# Predictions of a model fitted to DFT for materials that may not exist

With ML-HSE06 hybrid DFT, we obtain for an interstitial Li atom in Ga$_{2}$GeS$_{4}$ in C2/m (remark: further charges may be stable) a (0/+) defect level above the top of the valence band of 1.2 eV.